| compound | space group | case | method | remark | result |
|---|---|---|---|---|---|
| Mg2Ti7C7S2 | I4/mmm, No. 139 | - | ML-r2SCAN+rVV10 | - | formation enthalpy -1.0 eV/atom |
| β-AlGaO3/β-ScIn0.25Ga0.75O3 on β-Al1.25In0.5Ga0.25O3(001) | - | - | an ML model of a dielectric-dependent hybrid + SOC | this method failed a lab check | conduction band offset E_c(second layer) − E_c(first layer) -0.1 eV |
| BaPtPdGa2 | P4/mmm, No. 123 | - | ML-r2SCAN | - | bare plasma frequency ω_pl 3.6 eV |
| Na5Si5Ag5S9O6 | P-1, No. 2 | - | ML-HSE06 | - | estimated energy gap 3.0 eV |
| TaAl2VO8 | P63/m, No. 176 | aluminum vacancy diffusion, ion charge: 3, path: the easiest | ML-r2SCAN on a learned potential's paths | - | migration energy 1.9 eV |
| hexagonal BN(0001) with a cubic ZnTe(100) overlayer | - | - | ML-r2SCAN+rVV10 with HSE06 band edges | - | valence band offset E_v(film) − E_v(substrate) 2.2 eV |
| La0.5Bi0.5Sc0.5In0.5O3/BaZr0.75Ge0.25O3 heterojunction, coherently strained to (001)-oriented SrHfO3 | - | - | an ML model of a dielectric-dependent hybrid + SOC | this method failed a lab check | conduction band offset E_c(second layer) − E_c(first layer) 0.4 eV |
| hexagonal CdSe(10-10) with a cubic V3Sb(110) overlayer | - | - | ML-r2SCAN+rVV10 | this method failed a lab check | work of separation W_sep 2.6 J/m² |
| BaPdF6 | R-3m | - | ML-HSE06 | - | optical permittivity ε_opt 2.7 |
| LaSbON2 | P1, No. 1 | - | ML-r2SCAN | - | hole mass 1.6 m₀ |
| V2Rh9Al | P4/mmm, No. 123 | - | ML-r2SCAN | - | G-modulus 141 GPa |
| Tl in Cu at 450 K | - | - | ML-r2SCAN | - | grain boundary segregation free energy -0.8 eV |